## Ba₃Tl₂CrO₉ (P2₁), calculated at 300 K
ML-DFT (r2SCAN) results
phonon frequency below which 50% of the heat is carried: 37 cm-1

## CsKSe (P4/nmm), calculated at 300 K
ML-r2SCAN+rVV10 results
phonon frequency below which 50% of the heat is carried: 32 cm-1

## GeSiAsP (P3m1), at 300 K
ML-r2SCAN+rVV10 results
phonon frequency below which 50% of the heat is carried: 70 cm-1

## BaTiIrO₆ (P312), calculated at 300 K
ML-DFT (r2SCAN) results
phonon frequency below which 50% of the heat is carried: 51 cm-1

## Li₂Mn(SeO₄)₂ (P1), calculated at 300 K
ML-r2SCAN+U results
phonon frequency below which 50% of the heat is carried: 52 cm-1

## Ba2CaSe3 (P-3m1), at 300 K
ML-r2SCAN+rVV10 results
phonon frequency below which 50% of the heat is carried: 52 cm-1

## ordered CaTe₀.₅S₀.₅ (P4̄m2), calculated at 300 K
ML-r2SCAN+rVV10 results
phonon frequency below which 50% of the heat is carried: 43 cm-1

## BaAu₂VSeS₃ (P1), calculated at 300 K
ML-r2SCAN+rVV10 results
phonon frequency below which 50% of the heat is carried: 25 cm-1

## Rb₂UF₆ (P6̄2m), calculated at 300 K
ML-r2SCAN+U results
phonon frequency below which 50% of the heat is carried: 45 cm-1

## MgSO₃ (Pnma), calculated at 300 K
ML-DFT (r2SCAN) results
phonon frequency below which 50% of the heat is carried: 102 cm-1

## Sr₄SnS₅ (I4), calculated at 300 K
ML-r2SCAN+rVV10 results
phonon frequency below which 50% of the heat is carried: 46 cm-1

## Sr3CoRhO6 (C2/c), at 300 K
ML-r2SCAN+U results
phonon frequency below which 50% of the heat is carried: 58 cm-1

## Sr₂MgB₆O₁₂ (R3̄), calculated at 300 K
ML-DFT (r2SCAN) results
phonon frequency below which 50% of the heat is carried: 63 cm-1

## Cu₄GaP₈ (C222₁), calculated at 300 K
ML-DFT (r2SCAN) results
phonon frequency below which 50% of the heat is carried: 40 cm-1

## BaGd₂GeO₅ (P4/mbm), calculated at 300 K
ML-DFT (r2SCAN) results
phonon frequency below which 50% of the heat is carried: 52 cm-1

## HfZrNi2O6 (P63), at 300 K
ML-r2SCAN+U results
phonon frequency below which 50% of the heat is carried: 61 cm-1

## Sc₄N₂SeO₂ (C2/m), calculated at 300 K
ML-DFT (r2SCAN) results
phonon frequency below which 50% of the heat is carried: 86 cm-1

## CuGeOF (Pmc2₁), calculated at 300 K
ML-DFT (r2SCAN) results
phonon frequency below which 50% of the heat is carried: 41 cm-1

## Cs₃HgH₅ (I4/mcm), calculated at 300 K
ML-DFT (r2SCAN) results
phonon frequency below which 50% of the heat is carried: 27 cm-1

## NaAsSe2 (Pmmn), at 300 K
ML-r2SCAN+rVV10 results
phonon frequency below which 50% of the heat is carried: 45 cm-1

## ScAsSe₃ (P2₁/m), calculated at 300 K
ML-r2SCAN+rVV10 results
phonon frequency below which 50% of the heat is carried: 38 cm-1

## Sr2Ag(PO4)2 (C2/m), at 300 K
ML-DFT (r2SCAN) results
phonon frequency below which 50% of the heat is carried: 52 cm-1

## SrCa₅S₆ (C2/m), calculated at 300 K
ML-r2SCAN+rVV10 results
phonon frequency below which 50% of the heat is carried: 76 cm-1

## Ca₆Co(CN₂)₂N₃ (P2₁2₁2), calculated at 300 K
ML-DFT (r2SCAN) results
phonon frequency below which 50% of the heat is carried: 75 cm-1

## Dion–Jacobson RbLaNb₂O₇ (P4/mmm), calculated at 300 K
ML-DFT (r2SCAN) results
phonon frequency below which 50% of the heat is carried: 82 cm-1

## K₂SrBr₄ (Pnma), calculated at 300 K
ML-r2SCAN+rVV10 results
phonon frequency below which 50% of the heat is carried: 26 cm-1

## Ca2TiPtO6 (R3), at 300 K
ML-r2SCAN+U results
phonon frequency below which 50% of the heat is carried: 68 cm-1

## Rb₂SnF₆ (P4₂/mnm), calculated at 300 K
ML-DFT (r2SCAN) results
phonon frequency below which 50% of the heat is carried: 37 cm-1

## CaCu₄Sn₄As₂S₆ (P2/m), calculated at 300 K
ML-r2SCAN+rVV10 results
phonon frequency below which 50% of the heat is carried: 37 cm-1

## Mg₂RhNbO₆ (R3), calculated at 300 K
ML-DFT (r2SCAN) results
phonon frequency below which 50% of the heat is carried: 80 cm-1

## MnVMo2O6 (R3), at 300 K
ML-r2SCAN+U results
phonon frequency below which 50% of the heat is carried: 73 cm-1

## BaCe(CO₃)F₂ (P6₃/m), calculated at 300 K
ML-DFT (r2SCAN) results
phonon frequency below which 50% of the heat is carried: 47 cm-1